A fitted model's guesses for known or invented materials (not first-principles results):

Task: estimate the ML-r²SCAN+U+rVV10 result for the sodium manganese bromide Na₂MnBr₄ [I4/mmm].
Answer: largest sphere-integrated spin magnetic moment 4.48 Bohr magnetons